Within ML-r²SCAN, Ba3Ge2Zn2 (Immm) is found to have a plasma frequency of 1.98 eV.